Estimated by a model fitted to DFT

monoclinic Ga2O3, one N atom in an interstitial position adjacent to one Zn atom in place of a host Ga atom by surrogate HSE06 (remark: shallow levels aren't counted) -> transition level below conduction band (+2/+1) 3.68 eV
hexagonal La2O3, Hf on La's site next to interstitial Fe by surrogate HSE06 -> pair binding energy at total charge +4 0.18 eV
wurtzite GaN, Ca on Ga's site next to Nb on Ga's site by surrogate HSE06 -> fixed-charge binding energy (q = 0) 0.72 eV
diamond-cubic Ge (Fd-3m), Si on the Ge site next to Zn replacing a Ge atom by estimated HSE06 -> pair binding energy (Si_Ge(0) + Zn_Ge(-2) → Si_Ge–Zn_Ge(-2)) -0.05 eV
InGaZnO4 (P2/m), Ba replacing a Ga atom paired with a F interstitial, an ordered alloy by ML-predicted HSE06 -> pair binding energy for a Fermi level at mid-gap 0.67 eV
monoclinic HfO2, one La atom in place of a host Hf atom adjacent to F at a site normally held by O by estimated HSE06 (remark: shallow levels aren't counted) -> transition level above valence band (+1/0) 0.51 eV
sapphire (Al2O3), Zr occupying one Al site immediately neighbouring K occupying one Al site by surrogate HSE06 -> pair binding energy (K_Al(-1) + Zr_Al(+1) → K_Al–Zr_Al(0)) 0.98 eV
ZnSe (F-43m), Zn-site Sn with an adjacent Zn vacancy, q = 0, zinc-blende by surrogate HSE06 -> migration barrier 1.61 eV
zinc-blende ZnS, Nb on Zn's site next to interstitial Cu by surrogate HSE06 -> binding energy of the complex formed via Nb_Zn(0) + Cu_i(+1) → Nb_Zn–Cu_i(+1) 0.43 eV
wurtzite BeO, vacant O site beside Si on the Be site by estimated HSE06 -> binding energy for E_F pinned at the valence band's top -2.78 eV
silicon, Zn on Si's site next to interstitial Na by ML-predicted HSE06 -> binding energy (positive if they attract) (Zn_Si(-1) + Na_i(+1) → Zn_Si–Na_i(0)) 0.75 eV
GaSb, vacancy-mediated Ca_Ga (V_Ga partner), q = -4, zinc-blende by ML-HSE06 -> migration barrier 2.18 eV